Machine-learning estimates, not calculations

crystal & functional & remark & ideal work of separation (W$_{sep}$) [J/m²] \\
\hline
KBr(100) (Fm-3m)/BaZrO$_3$(110) (Pm-3m) & surrogate r²SCAN+rVV10 & - & 0.42 \\
P-6m2 WC(10-11) on Pnnm NiSb2(010) & surrogate r²SCAN+rVV10 & - & 2.45 \\
YPt$_2$(110) (Fd-3m)/GdAlO$_3$(100) (Pnma) & surrogate r²SCAN+rVV10 & this method failed a lab check: work of separation & 2.03 \\
Cu$_3$VSe$_4$(100) (P-43m)/PbTiO$_3$(100) (Pm-3m) & surrogate r²SCAN+rVV10 & - & 0.97 \\
CoB(110) (Pnma)/La$_2$O$_3$(110) (Ia-3) & surrogate r²SCAN+rVV10 & this method failed a lab check: work of separation & 2.14 \\
Mo$_5$Si$_3$(101) (I4/mcm)/PtCoO$_2$(0001) (R-3m) & surrogate r²SCAN+rVV10 & - & 6.3 \\
Cu$_3$Al(001) (Pmmn)/AlP(110) (F-43m) & surrogate r²SCAN+rVV10 & this method failed a lab check: work of separation & 1.56 \\
P42/mnm IrO2(101) on I4122 CdAs2(100) & surrogate r²SCAN+rVV10 & this method failed a lab check: work of separation & 1.37 \\
PtIn$_2$(111) (Fm-3m)/ZnFe$_2$O$_4$(111) (Fd-3m) & surrogate r²SCAN+rVV10 & this method failed a lab check: work of separation & 1.25 \\
Fm-3m Ir(110) on I-42d SiO2(110) & surrogate r²SCAN+rVV10 & this method failed a lab check: work of separation & 2.05 \\
BaMoO$_3$(100) (Pm-3m)/TiTc(100) (Pm-3m) & surrogate r²SCAN+rVV10 & - & 3.22 \\
CuSe$_2$(010) (Pnnm)/AlGaN$_2$(100) (Pmc2$_1$) [wurtzite (11-20)] & surrogate r²SCAN+rVV10 & this method failed a lab check: work of separation & 0.62 \\
Pt(111) (Fm-3m)/Sr$_2$Nb$_2$O$_7$(010) (Cmc2$_1$) & surrogate r²SCAN+rVV10 & this method failed a lab check: work of separation & 0.77 \\
Mg$_3$NF$_3$(100) (Pm-3m)/CdSiAs$_2$(101) (I-42d) & surrogate r²SCAN+rVV10 & - & 0.4 \\
Ti(10-11) (P6$_3$/mmc)/MoN(10-10) (P6$_3$mc) & surrogate r²SCAN+rVV10 & - & 5.07 \\
LaPd$_3$(110) (Pm-3m)/PdGa(110) (P2$_1$3) & surrogate r²SCAN+rVV10 & - & 3.06 \\